Values estimated by a neural network

At the ML-r2SCAN level, Mg0.71Sn0.29O1.29 glass (remark: a learned potential made the glass) shows an ε(0) of 12.2.